formula, method, density ρ [g/cm³]
amorphous Si0.83Y0.14Sc0.03O1.915, an ML model of a learned potential, 2.59
amorphous Ge34Pd40Te26, an ML model of a learned potential, 5.04
"amorphous SiAlSrOxNy (Si:Al:Sr = 61:28:11, O:N = 91:9)", an ML model of a learned potential, 2.71
amorphous As56Ga9Sb3Se28Te4, an ML model of a learned potential, 4.69
amorphous Se77Si23, an ML model of a learned potential, 3.35
amorphous Sc57Si43 oxynitride with 40% N, an ML model of a learned potential, 3.42
amorphous Sb36Se64, an ML model of a learned potential, 5.19
amorphous Si54Ta28Sc18 oxide, an ML model of a learned potential, 3.90
amorphous Ge14S63Sb4Se11Si8, an ML model of a learned potential, 2.52
"amorphous SiTaLaOxNy (Si:Ta:La = 67:21:12, O:N = 62:38)", an ML model of a learned potential, 4.45
amorphous As24Sb20Se56, an ML model of a learned potential, 4.72
amorphous Sb66Y27Ti7 oxynitride with 29% N, an ML model of a learned potential, 5.17
"amorphous SiYOxNy (Si:Y = 84:16, O:N = 72:28)", an ML model of a learned potential, 2.98
amorphous Si46Sc40La14 oxide, an ML model of a learned potential, 3.55
amorphous Al78Si17Ta5 oxide, an ML model of a learned potential, 3.15
amorphous Al0.73Ta0.24Si0.03O1.755, an ML model of a learned potential, 4.45
amorphous Ga21Se67Si12, an ML model of a learned potential, 3.99
amorphous Ga84Sb16, an ML model of a learned potential, 5.01
"amorphous TiSiSrOxNy (Ti:Si:Sr = 51:41:8, O:N = 76:24)", an ML model of a learned potential, 3.57
amorphous Ga23Ge10S67, an ML model of a learned potential, 2.85
amorphous As54Si10Te36, an ML model of a learned potential, 4.84
amorphous Ge33Se67, an ML model of a learned potential, 3.93
amorphous As15Ga16Se9Te60, an ML model of a learned potential, 5.30
amorphous Si0.5Ta0.27Al0.23O2.02, an ML model of a learned potential, 3.62